Approximate values from a learned model for known or invented materials (not calculations).

Compound, Symmetry, Method, Result
strontium hafnium titanium oxide Sr₄HfTiO₈, P4/mbm, ML-PBEsol+U, electronic permittivity 4.46
Er3Sb5O12, I-43m, ML-r²SCAN, electronic permittivity by r2SCAN 4.69
barium mercury selenide Ba₂HgSe₃, Pm, ML-HSE, electronic permittivity 6.00
MgFe₂Ge₄O₁₂, P3₂, ML-HSE, electronic permittivity 3.48
potassium cadmium telluride K₂Cd₃Te₄, Pnma, ML-HSE, electronic permittivity 5.89
lanthanum titanium vanadium oxide LaTiVO₆, Cm, ML-r²SCAN, electronic permittivity 4.74
Zn₂Al₃Sb₃Te₂, Imm2, ML-r²SCAN, electronic permittivity by r2SCAN 9.3
Ga₂Ni₄Bi₃P₃O₁₈, C2/m, ML-HSE, electronic permittivity 3.99
Y2SiO5, C2/c, ML-r²SCAN, electronic permittivity by r2SCAN 3.28
InGaWO6, P-31c, ML-r²SCAN, electronic permittivity by r2SCAN 4.89
beryllium titanium nitride BeTiN₂, R3̄m, ML-r²SCANh, electronic permittivity 9.9
Ca₂Te₂PdPbO₉, Pbam, ML-r²SCAN, electronic permittivity by r2SCAN 4.63